Estimates, from a fitted model

compound | ML-estimated fundamental band gap [eV]
W2RuMgY2O12 = 1.85
Ta4Ca4BaO15 = 4.31
Cd12Si17La8O58 = 4.77
O15Sb4Zn5 = 3.54
Si2Ag2Se5 (Pna21) = 2.49
Li6C6SINO3 = 3.57
La3TeCl2.5Br0.5O6 = 3.98
PtSi3As1.6P0.4 = 0.86